Surrogate-model predictions

## β-Ga2O3, Mo at a Ga site next to Y at a Ga site
estimated HSE06 results
binding energy with pair and constituents neutral: 0.07 eV

## 4H-SiC (space group P63mc), C_Si-Pd_C complex
surrogate HSE06 results
fixed-charge binding energy (q = 0): 2.28 eV

## SiGe, ordered as zinc blende (the real alloy is random), gold at a silicon site paired with a H_i interstitial
surrogate HSE06 results
energy gain upon Au_Si(0) + H_i(-1) → Au_Si–H_i(-1): 0.94 eV

## HfO2 (space group Pca21), one F atom in place of a host O atom adjacent to La substituting for Hf
estimated HSE06 results
binding energy at E_F = mid-gap: 0.44 eV

## germanium, nearest-neighbor pair of an extra, interstitial F atom and a Be_i interstitial
surrogate HSE06 results
binding energy for E_F pinned at mid-gap: 1.07 eV

## α-Al2O3, F_O-Mn_i pair
ML-estimated HSE06 results
energy lowering upon pairing, F_O(+1) + Mn_i(+4) → F_O–Mn_i(+5): -1.37 eV

## wurtzite AlN, Hf on Al's site next to Sn on Al's site
ML-estimated HSE06 results
binding energy for Hf_Al(+1) + Sn_Al(-1) → Hf_Al–Sn_Al(0): 1.15 eV

## InGaZnO4 (space group P2/m), Be on the Zn site paired with a Lu_In substitution, an ordered alloy
ML-HSE06 results
reaction energy gain for Be_Zn(0) + Lu_In(0) → Be_Zn–Lu_In(0): 0.07 eV

## wurtzite GaN, Mn at a site normally held by Ga immediately neighbouring a single Zn atom replacing Ga
ML-predicted HSE06 results
binding energy (positive if they attract) (Mn_Ga(+1) + Zn_Ga(-1) → Mn_Ga–Zn_Ga(0)): 0.67 eV

## α-quartz SiO2, Lu on Si's site next to interstitial Li
ML-estimated HSE06 results
binding energy for all-neutral constituents: 7.02 eV

## rutile TiO2 (space group P42/mnm), single P atom replacing O adjacent to one N atom in an interstitial position
ML-HSE06 results
binding energy for E_F pinned at the host's own trapped hole's level: -1.71 eV

## h-BN (space group P63/mmc), Ag_B-Be_B pair
ML-predicted HSE06 results
energy released by the reaction Ag_B(0) + Be_B(-1) → Ag_B–Be_B(-1): 0.88 eV

## zinc-blende GaAs, I_As-Zn_Ga pair
surrogate HSE06 results
binding energy (positive if they attract) (I_As(+2) + Zn_Ga(-1) → I_As–Zn_Ga(+1)): 0.87 eV

## silicon, extra, interstitial Cl atom beside an Au_Si substitution
surrogate HSE06 results
binding energy (attraction positive) for Au_Si(0) + Cl_i(+1) → Au_Si–Cl_i(+1): 0.85 eV

## zinc-blende AlAs, nearest-neighbor pair of hafnium in place of one aluminum atom and substitutional boron on the aluminum sublattice
ML-predicted HSE06 results
Fermi-level-dependent binding energy at the conduction band's bottom: 0.15 eV

## diamond (C), oxygen at a carbon site paired with interstitial carbon
ML-estimated HSE06 results
binding energy with pair and constituents neutral: 5.34 eV

## HfZrO4 (space group Pc), nearest-neighbour pair of one Li atom in place of a host Hf atom and C occupying one O site, an ordered alloy
ML-HSE06 results
binding energy (attraction positive) for C_O(+3) + Li_Hf(-3) → C_O–Li_Hf(0): 3.14 eV

## cubic Y2O3 (space group Ia-3), first-neighbour pair formed by the Mg-on-Y substitution and Si occupying one Y site
surrogate HSE06 results
neutral complex dissociation energy: 4.62 eV

## monoclinic ZrO2, interstitial Mn atom and an extra Li atom between lattice sites on neighbouring sites
ML-estimated HSE06 results
binding energy (positive if they attract) (Li_i(+1) + Mn_i(+3) → Li_i–Mn_i(+4)): -0.27 eV

## Si2N2O (space group Cmc21), Se_O-Ti_Si pair
ML-predicted HSE06 results
binding energy associated with Se_O(0) + Ti_Si(-1) → Se_O–Ti_Si(-1): 0.55 eV

## 2H-MoS2 (space group P63/mmc), one Br atom in place of a host S atom and Mo occupying one S site on neighbouring sites
estimated HSE06 results
energy lowering upon pairing, Br_S(+1) + Mo_S(0) → Br_S–Mo_S(+1): -0.01 eV

## β-Si3N4, substitutional Be on the Si site immediately neighbouring Lu at a site normally held by Si
ML-predicted HSE06 results
charge-conserving binding energy for Be_Si(0) + Lu_Si(+1) → Be_Si–Lu_Si(+1): 1.86 eV

## wurtzite BeO, single S atom replacing O with Cu at an interstitial site as its nearest neighbour
ML-estimated HSE06 results
binding energy with pair and constituents neutral: 0.95 eV

## hexagonal La2O3 (space group P-3m1), nearest-neighbor pair of Sb substituting for La and substitutional C on the La sublattice
estimated HSE06 results
reaction energy gain for C_La(-3) + Sb_La(0) → C_La–Sb_La(-3): 1.33 eV